rhombohedral Sn<sub>2</sub>S (R-3m, no. 166) by ML-r²SCAN+rVV10 => formation energy per atom -0.21 eV/atom